Neural-network predictions for materials that may not exist:

ML-r2SCAN run on ZnTa4O11 [P6322], pair of Zn_Ta and Ta_Zn antisite defects, charge: 0 finished: antisite pair formation energy (nearby sites) = 1.4 eV